Learned estimates of DFT results for materials that may not exist (not simulated directly):

Crystal  Symmetry  Method  Effective mass of electrons [m0]
ZrO(C2O4)  Pnma  ML-r²SCAN+rVV10  1.96
Nd2ThS5  Pnma  ML-r²SCAN  0.68
Tl14Cd7SnH28S  R-3  ML-r²SCAN+rVV10  0.54
BaSnRuO5  P4/nmm  ML-r²SCAN  2.9
RbFeCrBr6  P312  ML-r²SCAN+U+rVV10  14.1
RaAgSF  P-1  ML-r²SCAN+rVV10  0.38
potassium fluoroberyllate (K2BeF4)  Pnma  ML-r²SCAN  0.59
Cs3Re3S4I4  Fm-3m  ML-r²SCAN+rVV10  3.6